# Estimates from a network trained on simulations for real and hypothetical materials (not calculations)

compound  symmetry  case  theory  remark  result
Nb<sub>2</sub>V<sub>3</sub>O<sub>12</sub>  Pbcn  (2 1 0) slab  ML-RPBE  -  Cl adsorption energy (RPBE) -0.71 eV
La<sub>9</sub>Al<sub>2</sub>Ga<sub>3</sub>S<sub>21</sub>  P2/c  -  ML-r2SCAN  -  total (electronic + ionic) dielectric constant 16.8
stannite Cu<sub>2</sub>CdGeS<sub>4</sub>  -  -  ML-HSE06  -  total (electronic + ionic) dielectric constant 9.4
Sr<sub>4</sub>Bi<sub>2</sub>TaS<sub>9</sub>  P321  -  ML-r2SCAN  -  CBM effective mass 1.68 m₀
La5PdCu2  I4/mcm  (101) surface  ML-r2SCAN  -  γ<sub>surf</sub> 0.85 J m⁻²
Fe<sub>78</sub>Al<sub>11</sub>B<sub>11</sub> glass  -  -  ML-r2SCAN  a learned potential made the glass; the modulus is about 15% above a fully relaxed glass's  Young's modulus 150 GPa
ZrGe/AlN (000-1) interface  -  -  ML-r2SCAN with HSE06 band edges  this method failed a lab check  n-type Schottky barrier height 2.17 eV
interface of La<sub>0.5</sub>Y<sub>0.5</sub>ScO<sub>3</sub> with SrZr<sub>0.5</sub>Hf<sub>0.5</sub>O<sub>3</sub> grown on SrTiO<sub>3</sub>(001)  -  -  an ML model of a dielectric-dependent hybrid+SOC  this method failed a lab check  VBO (La<sub>0.5</sub>Y<sub>0.5</sub>ScO<sub>3</sub> − SrZr<sub>0.5</sub>Hf<sub>0.5</sub>O<sub>3</sub>) 0.55 eV